Estimates, from a fitted model

ML-estimated bulk modulus K [GPa]
Ti₄Sb₂Os₂O₉, 142
SmAl₃CS₄, 60
Nd₃Ga, 44.0
PtHf₂S₄, 97
Zn₀.₉₃Be₀.₀₇Te, 52
CCr₂, 242
SbAsS₄, 20.1
Ba₂Bi₂O₂Te₃, 35.0
Dy₂Mo₃O₁₂, 61
Lu₁.₆Yb₀.₄O₃, 158
Be₁₂Al, 110
Mn₃As₂H₁₆O₁₆, 46.2
CoFe2S3, 68
Bi₃S₄, 37.9
Ba3CaGe4O12, 77
Cs(NiN₃)₄, 45.6